Surrogate-model predictions

the NbAu<sub>2</sub>(10-10) (P6/mmm)/Po(100) (Pm-3m) interface was studied in estimated r2SCAN+rVV10, where its interfacial work of separation equals 2.38 J m-2.
Cmcm YGe(001) on Cmcm SnSe(010) was studied in estimated r2SCAN+rVV10 (remark: this method failed a lab check: work of separation), where its interfacial work of separation equals 0.91 J m-2.
the BN(110) (F-43m)/AgGaTe<sub>2</sub>(101) (I-42d) interface was studied in estimated r2SCAN+rVV10, where its interfacial work of separation equals 0.43 J m-2.
Within estimated r2SCAN+rVV10, the Cr<sub>2</sub>AlC(0001) (P6<sub>3</sub>/mmc)/CrO<sub>2</sub>(110) (P4<sub>2</sub>/mnm) interface is found to have an interfacial work of separation of 3.01 J m-2.
Within estimated r2SCAN+rVV10, the V<sub>3</sub>Sn(110) (Pm-3n)/CoPt(100) (P4/mmm) interface is found to have an interfacial work of separation of 5.6 J m-2.
the Co(110) (Fm-3m)/Ag(110) (Fm-3m) interface was studied in estimated r2SCAN+rVV10, where its interfacial work of separation equals 2.43 J m-2.
Within estimated r2SCAN+rVV10, the Cu(111) (Fm-3m)/RuO<sub>2</sub>(100) (P4<sub>2</sub>/mnm) interface is found to have an interfacial work of separation of 2.03 J m-2.
Within estimated r2SCAN+rVV10, Imm2 Cu2GeTe3(010) on Pmc21 ScAlN2(010) [wurtzite (10-10)] (remark: this method failed a lab check: work of separation) is found to have an interfacial work of separation of 1.17 J m-2.
the GeSe(100) (Pnma)/RbLuS<sub>2</sub>(10-14) (R-3m) interface was studied in estimated r2SCAN+rVV10, where its interfacial work of separation equals 0.49 J m-2.
Within estimated r2SCAN+rVV10, the Pt(111) (Fm-3m)/K(100) (Im-3m) interface is found to have an interfacial work of separation of 1.81 J m-2.
Within estimated r2SCAN+rVV10, the KErTe<sub>2</sub>(10-11) (R-3m)/HfO<sub>2</sub>(10-1) (P2<sub>1</sub>/c) interface is found to have an interfacial work of separation of 0.88 J m-2.
Within estimated r2SCAN+rVV10, the Ni<sub>2</sub>B(110) (I4/mcm)/ZrTe(10-11) (P-6m2) interface is found to have an interfacial work of separation of 3.49 J m-2.
Within estimated r2SCAN+rVV10, the NbN(10-10) (P-6m2)/FeP<sub>2</sub>(010) (Pnnm) interface (remark: this method failed a lab check: work of separation) is found to have an interfacial work of separation of 1.49 J m-2.
Within estimated r2SCAN+rVV10, the Ti<sub>3</sub>Se<sub>4</sub>(10-10) (P6<sub>3</sub>/m)/AlSb(110) (F-43m) interface (remark: this method failed a lab check: work of separation) is found to have an interfacial work of separation of 0.8 J m-2.
the VTc(100) (Pm-3m)/TaTe<sub>4</sub>(100) (P4/mcc) interface was studied in estimated r2SCAN+rVV10, where its interfacial work of separation equals 2.94 J m-2.
the MnBi(10-10) (P6<sub>3</sub>/mmc)/SrZrO<sub>3</sub>(110) (Pm-3m) interface was studied in estimated r2SCAN+rVV10 (remark: this method failed a lab check: work of separation), where its interfacial work of separation equals 1.36 J m-2.
Within estimated r2SCAN+rVV10, the Tl(0001)/BaO(110) interface (remark: this method failed a lab check: a work of adhesion's change between two substrates) is found to have an interfacial work of separation of 0.82 J m-2.
Within estimated r2SCAN+rVV10, the LaBO<sub>3</sub>(101) (Pnma)/BaBr<sub>2</sub>(100) (Pnma) interface is found to have an interfacial work of separation of 0.8 J m-2.
Within estimated r2SCAN+rVV10, the TiSi<sub>2</sub>(010) (Cmcm)/TeO<sub>3</sub>(01-12) (R-3c) interface (remark: this method failed a lab check: work of separation) is found to have an interfacial work of separation of 6.46 J m-2.
the Pd<sub>3</sub>S(001) (Cmcm)/TaB<sub>2</sub>(10-11) (P6/mmm) interface was studied in estimated r2SCAN+rVV10, where its interfacial work of separation equals 2.7 J m-2.
Within estimated r2SCAN+rVV10, P63/mcm Hf5Ge3(10-10) on P-421m BaTe3(001) (remark: this method failed a lab check: work of separation) is found to have an interfacial work of separation of 2.49 J m-2.
the Pb(100) (Fm-3m)/ScAl<sub>3</sub>(111) (Pm-3m) interface was studied in estimated r2SCAN+rVV10, where its interfacial work of separation equals 1.34 J m-2.
Within estimated r2SCAN+rVV10, P4/mmm FePt(101) on Pmc21 AlInN2(110) [wurtzite (10-10)] (remark: this method failed a lab check: work of separation) is found to have an interfacial work of separation of 1.7 J m-2.
Within estimated r2SCAN+rVV10, the Ag(100) (Fm-3m)/BeTe(110) (F-43m) interface (remark: this method failed a lab check: work of separation) is found to have an interfacial work of separation of 0.77 J m-2.